Note: every value here is a machine-learned estimate of the named method's result; none was calculated or measured. Some random noise has been added.

Here the pair binding strength (energy by which the neutral pair lies below its separate neutral constituents) for bulk 2H-MoS2 containing vanadium substituting for Mo and one Li atom in place of a host Mo atom as nearest neighbours is given by ML-predicted HSE06 as about 0.6 eV.
ML-predicted HSE06 | the nearest-neighbour pair of Cd at a site normally held by Al and substitutional Co on the Al site in Al2O3 (C2/m) | neutral-state binding energy | 1.0 eV
Result for the nearest-neighbour pair of one Au atom in place of a host Mg atom and interstitial O in rock-salt MgO (remark: all defects neutral), ML-predicted HSE06 level, defect-defect binding energy: 0.5 eV.
The value we adopt for the ML-predicted HSE06 total vacancy-dopant binding energy of a vacancy decorated with two Ga and one Mg on adjacent substitutional sites in Ge (remark: all defects neutral) is 2.52 eV.
This section concerns silicon containing a single N interstitial attached to the S4V cluster (remark: all defects neutral), whose binding energy of the added interstitial in ML-predicted HSE06 is -1.4 eV.
The ML-predicted r2SCAN+rVV10 relaxed separation work for the Ir(001)/rhenium trioxide-type ReO3(110) interface with 8.4 C atoms per square nanometre (remark: this method has passed no lab check, and failed one on pairs that react) is about 1.8 J/m2.
The predicted defect-defect binding energy for the nearest-neighbour configuration of S at a site normally held by Ge and one Na atom in an interstitial position in SiGe (remark: all defects neutral), using ML-predicted HSE06, is 1.1 eV.
Q: What is the ML-predicted HSE06 defect-defect binding energy for SiGe, ordered as zinc blende (the real alloy is random) with the P-on-Ge substitution sitting right next to a single Be atom replacing Ge (remark: all defects neutral)? A: 0.9 eV.
In the case of a layer of Au(111) on a substrate of RuO2(100) (rutile structure) with Zr impurities at 1.0e15 cm⁻² sandwiched between them (remark: not checked against measurements), the interfacial work of separation from ML-predicted r2SCAN is 1.2 J/m2.
Method: ML-predicted r2SCAN+rVV10; property: relaxed separation work; structure: the In(101)/Al-ended 211 MAX-type Ta2AlC(0001) boundary decorated with Cr at a coverage of 0.20 ML (remark: this method has passed no lab check, and failed one on pairs that react); value: 1.9 J/m2.
For a system consisting of a defect pair in silicon with the vanadium-on-Si substitution next to interstitial Pd, the ML-predicted HSE06 neutral complex binding energy is about 1.65 eV.
If ML-predicted r2SCAN is used for Os(0001)/RuSi(110) (caesium chloride structure) with 11.9 atoms/nm² of C between film and substrate (remark: not checked against measurements), the resulting relaxed adhesion energy (work per area to split the interface, minimized over which surface keeps the impurity) is 2.7 J/m2.
For an interface between Cu and Si(110) containing one Be atom in place of a host Si atom (remark: an idealized interface), the segregation energy per atom (most stable interface position minus a position inside the semiconductor) at the ML-predicted r2SCAN level of theory is -1.5 eV.
